Estimates, from a fitted model

# ML-estimated band gap [eV]; ML-estimated shear modulus [GPa]; ML-estimated melting point T_m [K]; ML-estimated high-frequency permittivity
Y4GaSb0.75Bi0.25S9: 2.0, 30.1, 1478, 6.8
Sn0.75Hf0.25V2O7: 2.7, 28.3, 1342, 3.62
CoGeRbSe3: 1.3, 11.3, 990, 5.7
AgHoTe2: 1.2, 21.8, 1370, 9.3
PbSe0.97V0.03: 0.25, 25.8, 1304, 23.0
ClDyNa2O2: 5.6, 34.7, 1582, 3.06
B2Te0.22S2.78: 2.6, 12.1, 783, 4.92
CrO8Pb2Sc2: 2.1, 30.7, 1406, 4.84
Br18Ce2Cs8O53: 3.3, 8.8, 571, 3.06
Cd4KO12P3: 4.6, 37.1, 1471, 2.94
Al2S3SeZn: 3.9, 30.1, 1576, 5.01
CsCa0.98Tm0.02Br2.34I0.66: 6.0, 8.3, 1033, 2.95
NO2PbSb (I4/mmm, #139): 1.8, 42.6, 1027, 7.3
CoGaTe: 0.9, 46.3, 1200, 14.6
BaF3Rb: 9.9, 17.4, 1299, 2.03
Al0.02Ga0.98N: 3.4, 117, 2265, 5.1
AgCoNb2S6: 0.76, 30.0, 1296, 13.3
Li2Ti0.95Si0.05TeO6 (Pnn2, #34): 3.7, 71, 1360, 4.06
Li2ZnSn2Se6: 1.9, 15.5, 988, 6.2
B5CdO10Rb3: 4.1, 20.7, 1114, 2.45
EuHgSn0.99Ge0.01S4: 2.1, 18.0, 1143, 6.2
Nd3Mn0.7Cd0.3InS7: 1.9, 30.6, 1568, 6.8
Ba4ISb3Se8: 1.5, 16.6, 1230, 7.8
Na2GeSO6 (R3): 5.6, 34.3, 1139, 2.51